Rough figures, taken from calculations and perturbed at random

- ferroelectric orthorhombic hafnium dioxide, (Si_Hf + Ti_Hf) complex: approximate hybrid DFT (HSE06) transition level above valence band (-1/-2) 5.66 eV